Output of a DFT surrogate for known or invented materials (not simulated directly)

When amorphous Si36C40H11Ni13 at 2.603 g/cm³ is calculated with ML-DFT-r2SCAN (remark: a learned potential made the glass), the static dielectric constant is 12.0.
When Ir1 Mg1 Sc1 Zn1 [P3] is calculated with ML-DFT-r2SCAN, the plasma frequency is 3.24 eV.
When the (010) C1 In4 surface [P2/c] is calculated with ML-DFT-r2SCAN, the work function is 3.92 eV.
We ran ML-DFT-HSE06 on Ge5 O12 Pb1 [P2] and found that its electronic permittivity is 4.21.
When a S-on-Bi antisite in Bi1 S3 Sc1 [R3m] (in the growth limit that most favours this defect) is calculated with ML-r²SCAN+rVV10 with HSE06 band edges (remark: further charges may be stable), the formation energy with Fermi level in mid gap is 0.75 eV.
When SnTe(100) [Fm-3m] on GaAs(110) [F-43m] is calculated with ML-r²SCAN+rVV10 with HSE06 band edges, the valence offset (film less substrate) is 0.61 eV.
When Zr on Y's site in YZr2Pt2CuSb4 [Cc] is calculated with ML-r²SCAN with HSE06 band edges (remark: further charges may be stable), the transition level above valence band (+1/0) is 0.83 eV.
When Cd dissolved in Ni at 550 K is calculated with ML-DFT-r2SCAN, the free energy of segregation to grain boundaries is -0.73 eV.
When the TaC(100) [Fm-3m]/Bi2MgO6(100) [P42/mnm] interface is calculated with ML-r²SCAN+rVV10 with HSE06 band edges (remark: this method failed a lab check), the electron barrier is -0.87 eV.
When Co7 S30 Sc14 Sm1 [Cccm] is calculated with ML-DFT-r2SCAN, the hole mass is 3.23 m_e.
We ran ML-r²SCAN with HSE06 band edges on Mn substituting for Nb in Cu1 Nb3 O8 [P21/c] (remark: further charges may be stable) and found that its transition level above valence band (+1/0) is 0.33 eV.
We ran ML-DFT-r2SCAN on Ga1 La1 Mg2 O5 [Pmc21] and found that its mean electron mass is 0.46 electron masses.
When Sc2Se2S [C2/m] is calculated with ML-r²SCAN+rVV10 (remark: without LO-TO splitting), the top optical phonon is 336 cm⁻¹.
We ran ML-DFT-r2SCAN on the (100) Ba3 In1 N1 surface [C2/m] and found that its surface energy is 0.32 J/m².
When amorphous 92.8SiO₂-3.1Y₂O₃-4.1TiO₂ (mol%) is calculated with ML-DFT-r2SCAN (remark: a learned potential made the glass), the formation energy is -2.98 eV/atom.
We ran ML-HSE06 + spin-orbit coupling on the Ge0.8125Si0.1875/Ge0.96875Si0.03125 heterojunction, pseudomorphic on GaAs(001) (remark: this method failed a lab check) and found that its electron barrier from the first layer into the second is -0.02 eV.
When the (101) Hg2 S3 Te1 Zn2 surface [C2] is calculated with ML-r²SCAN+rVV10, the ionization potential is 5.83 eV.
When Be1 F5 Ga1 [C2/c] is calculated with ML-DFT-r2SCAN, the hole mass is 7.8 m_e.
We ran ML-DFT-HSE06 on F substituting for O in N1 Na1 O1 [P21/c] (remark: further charges may be stable) and found that its transition level above valence band (+1/0) is 1.39 eV.
When Li1 Sc2 Te4 [R-3m] is calculated with ML-DFT-r2SCAN, the bulk modulus is 25.5 GPa.
We ran ML-DFT-r2SCAN on amorphous Te0.45Ge0.3S0.17P0.08 (remark: a learned potential made the glass) and found that its static dielectric constant is 20.1.
When amorphous lanthanum magnesium oxynitride (Mg/(La+Mg) = 0.38, N/(N+O) = 0.28) is calculated with ML-r²SCAN+rVV10 (remark: a learned potential made the glass), the formation energy is -2.66 eV/atom.
When amorphous silicon yttrium oxynitride (Y/(Si+Y) = 0.24, N/(N+O) = 0.56) is calculated with ML-r²SCAN+rVV10 (remark: a learned potential made the glass), the formation energy is -2.07 eV/atom.
We ran ML-DFT-r2SCAN on TaB2 on top of InGaP2(110) and found that its interface energy is 1.09 J/m².
We ran ML-DFT-r2SCAN on the (100) surface of LaHfZrNb [C2] and found that its work function is 2.73 eV.
We ran ML-DFT-r2SCAN on In1 Na1 Se4 Si1 [I-4] and found that its shear modulus is 9.3 GPa.
We ran ML-DFT-r2SCAN on Ac1 K2 O6 Pu1 [P21/c] and found that its estimated band gap is 1.99 eV.
When the neutral In vacancy in Cu1 In1 S4 Zn2 [I-42m] (In-rich regime) is calculated with ML-DFT-r2SCAN, the defect formation energy is 3.80 eV.
When amorphous Se0.75Te0.21P0.04 is calculated with ML-r²SCAN+rVV10 (remark: a learned potential made the glass), the Young's modulus is 13.9 GPa.
When Gd3 O15 Rh5 Y2 [P-1] is calculated with ML-DFT-r2SCAN, the estimated band gap is 1.09 eV.
When ScNi2Ga on top of Si(111) is calculated with ML-r²SCAN with HSE06 band edges (remark: this method failed a lab check), the electron barrier is 0.29 eV.
When amorphous B0.48Si0.42Ca0.1O1.66 is calculated with ML-r²SCAN+rVV10 (remark: a learned potential made the glass), the density is 2.18 g/cm³.